Estimates, from a fitted model

Quick answer: CCdFe₃ has a room-temperature ML-estimated Debye temperature Θ_D of 434 K.

The ML-estimated Debye temperature θ_D of tetragonal BeCd₄Te₅ (#82) is 160 kelvin at ambient temperature.

Correction: the ML-estimated Debye temperature of Ir₂MnO₉Sr₃ is 420 K.

The ML-estimated Debye temperature Θ_D of Al₂CePt₂ has a value of 261 kelvin.

For Hf2ZrOs, the room-temperature ML-estimated Debye characteristic temperature is 196 kelvin.

Similarly, the ML-estimated Debye temperature of EuGa₃Rh is 269 kelvin.

The ML-estimated characteristic Debye temperature of C₂H₆Mg lies near 470 K.

The ML-estimated Debye temperature of NbSe1.3O0.7 is 160 K at ambient temperature.